Machine-learning estimates, not calculations

Compound; Functional; Remark; Work of separation [J/m²]
Fm-3m Cu(110) on Fd-3m LaMg2(110); ML-predicted r²SCAN+rVV10; -; 2.7
cubic V3Sn(110)/hexagonal Zr(0001) junction; ML-predicted r²SCAN+rVV10; -; 4.2
Ag(001) on LaAlO3(10−14); ML-predicted r²SCAN+rVV10; this method failed a lab check: a work of adhesion's change between two substrates; 0.8
hexagonal NbAu2(11-20)/face-centered cubic Al(110) junction; ML-predicted r²SCAN+rVV10; -; 3
cubic Laves phase LuIr2(110)/tetragonal NiSi3P4(102) junction; ML-predicted r²SCAN+rVV10; this method failed a lab check: work of separation; 3.7
tetragonal Zr2Si(211)/hexagonal Hf5Si3(10-11) junction; ML-predicted r²SCAN+rVV10; -; 3.2
body-centered cubic W(110)/α-Tl(10-10) junction; ML-predicted r²SCAN+rVV10; -; 2.1
Fm-3m YH2(111) on P6/mmm YbSi2(10-11); ML-predicted r²SCAN+rVV10; -; 1.4
hcp Er(10-10)/trigonal Ta2C(0001) junction; ML-predicted r²SCAN+rVV10; -; 3.5
hexagonal BaAg5(0001)/cubic YPt3(110) junction; ML-predicted r²SCAN+rVV10; -; 3
rhombohedral NaN3(01-12)/orthorhombic SrBi2Ta2O9(100) junction; ML-predicted r²SCAN+rVV10; -; 0.7
orthorhombic RbO(011)/rhombohedral InF3(01-12) junction; ML-predicted r²SCAN+rVV10; -; 0.6
R3m RbIO3(11-20) on P42/nmc HgI2(001); ML-predicted r²SCAN+rVV10; -; 0.2
cubic Fe(110)/orthorhombic V3B4(110) junction; ML-predicted r²SCAN+rVV10; -; 4.6
Fm-3m LaH2(111) on I41/amd YSi2(001); ML-predicted r²SCAN+rVV10; -; 1.8
P6/mmm NbAu2(10-11) on P213 PdGa(110); ML-predicted r²SCAN+rVV10; -; 2.9